tetragonal Ge2 Pt1 Sc2 (P4/mbm) by ML-r2SCAN => plasma frequency 2.74 eV
tetragonal Ag2 Pt9 Ru1 (P4/mmm) by ML-r2SCAN => plasma frequency 4.46 eV
rhombohedral Ir1 Pd1 Ta1 Zr1 (R-3m) by ML-r2SCAN => plasma frequency 3.96 eV
monoclinic As4 Mn3 Ni4 (P2/m) by ML-r2SCAN => plasma frequency 2.78 eV